Estimated by a model fitted to DFT

compound & theory & remark & result \\
\hline
Zr (0001)/PbWO$_{4}$ (001) & ML-r²SCAN+rVV10 & this method failed a lab check: a work of adhesion's change between two substrates & interface separation energy 2.5 J/m2 \\
tetragonal YSi$_{2}$ (101)/monoclinic Pb$_{2}$O$_{3}$ (100) & ML-r²SCAN+rVV10 & this method failed a lab check: work of separation & work of separation per unit area 2.7 J/m2 \\
orthorhombic Pd$_{3}$S (001)/cubic KBr (110) & ML-r²SCAN+rVV10 & this method failed a lab check: work of separation & work of separation per unit area 0.7 J/m2 \\
C2/m TaAs2(20-1) on P-3m1 CaMg2As2(10-11) & ML-r²SCAN+rVV10 & this method failed a lab check: work of separation & work of separation per unit area 0.8 J/m2 \\